These calculated values have been blurred a little, so none is exact

approximate HSE06 predicts that the nearest-neighbour pair of a single Zr atom replacing Hf and F on the O sublattice in m-HfO2 has a location of ε(+1/0) above the valence band edge of 5.47 eV.
approximate HSE06 predicts that the nearest-neighbour configuration of Be on the B sublattice and the C-on-N substitution in h-BN (P63/mmc) has a transition level above valence band (+1/0) of -0.44 eV.